Estimated by a model fitted to DFT

Crystal  Space group  System  Theory  Remark  Result
wurtzite AlN  -  Ca_Al-Mn_Al pair  ML-estimated HSE06  shallow levels aren't counted  transition level above valence band (+1/0) 1.17 eV
α-Al2O3  -  Ca on Al's site next to interstitial Cl  ML-estimated HSE06  shallow levels aren't counted  -1/-2 level relative to the VBM 4.89 eV
3C-SiC  -  Cl at a site normally held by C next to the Te_Si substitutional defect  ML-HSE06  shallow levels aren't counted  +2/+1 level relative to the VBM 1.85 eV
zinc-blende InP  -  Ge_In substitution next to a K_i interstitial  ML-estimated HSE06  shallow levels aren't counted  E(+2/0) − E_VBM 1.33 eV
quartz-type GeO2  -  one Mg atom in place of a host Ge atom and substitutional S on the O site side by side  ML-predicted HSE06  shallow levels aren't counted  location of ε(0/-1) above the valence band edge 3.73 eV
ferroelectric orthorhombic HfO2  -  nearest-neighbor pair of a C interstitial and Ta in place of one Hf atom  ML-HSE06  shallow levels aren't counted  energy of the -1/-2 transition above the valence band top 5 eV
bulk 2H-WS2  -  nearest-neighbor pair of a missing W atom and substitutional Te on the S sublattice  ML-estimated HSE06  shallow levels aren't counted  -1/-2 level relative to the VBM 0.77 eV
HfZrO4  Pc  Co_i defect with the Al_Hf substitutional defect as its nearest neighbour, an ordered alloy  ML-estimated HSE06  shallow levels aren't counted  energy of the +1/0 transition above the valence band top 3.16 eV